# ML estimates for possibly hypothetical materials

When In0.0625Al0.625Ga0.3125As/GaAs on InP(001) is calculated with ML-HSE06 + spin-orbit coupling, the estimated first layer's gap is 1.57 eV.
When the junction between GaP0.375As0.625 and Ge0.96875Sn0.03125 on GaAs(001) is calculated with ML-HSE06 + spin-orbit coupling, the estimated first layer's gap is 1.61 eV.
When the junction between Cd0.75Zn0.25Se and In0.5Al0.5As0.625Sb0.375 on GaSb(001) is calculated with ML-HSE06 + spin-orbit coupling, the estimated first layer's gap is 1.41 eV.
When the junction between GaSb0.625As0.375 and Al0.4375Ga0.5625As0.3125P0.6875 on InAs(001) is calculated with ML-HSE06 + spin-orbit coupling, the estimated first layer's gap is 0.350 eV.
When the junction between InSb0.25As0.75 and GaSb on InAs(001) is calculated with ML-HSE06 + spin-orbit coupling, the estimated first layer's gap is 0.106 eV.
We ran ML-HSE06 + spin-orbit coupling on the junction between Hg0.3125Zn0.6875S0.375Te0.625 and In0.25Ga0.75As0.5625P0.4375 on InP(001) and found that its estimated first layer's gap is 1.04 eV.
When the junction between Ga0.3125Al0.6875As and AlP0.1875As0.8125 on AlAs0.6875P0.3125(001) is calculated with ML-HSE06 + spin-orbit coupling, the estimated first layer's gap is 1.87 eV.
When the junction between Al0.3125Ga0.6875As0.3125Sb0.6875 and Zn0.5625Mg0.4375S0.4375Te0.5625 on GaSb(001) is calculated with ML-HSE06 + spin-orbit coupling, the estimated first layer's gap is 0.75 eV.
We ran ML-HSE06 + spin-orbit coupling on the junction between Ge0.46875Si0.53125 and Ge0.875Si0.125 on Ge(110) and found that its estimated first layer's gap is 0.88 eV.
When the junction between Ga0.5In0.5P and Al0.625In0.375Sb on AlP0.9375Sb0.0625(001) is calculated with ML-HSE06 + spin-orbit coupling, the estimated first layer's gap is 1.95 eV.
When the junction between In0.9375Al0.0625As0.875Sb0.125 and In0.375Al0.625As0.5Sb0.5 on In0.125Al0.875Sb(001) is calculated with ML-HSE06 + spin-orbit coupling, the estimated first layer's gap is 0.153 eV.
When the junction between Zn0.1875Mg0.8125Se0.375Te0.625 and Al0.25In0.75As on GaSb(001) is calculated with ML-HSE06 + spin-orbit coupling, the estimated first layer's gap is 2.53 eV.